GaGeTe3 [R-3, #148], interstitial Li (Li(i)), under the most favorable growth conditions for the defect by ML-r²SCAN+rVV10 with HSE06 band edges (remark: further charges may be stable) => defect formation energy at mid-gap 0.23 eV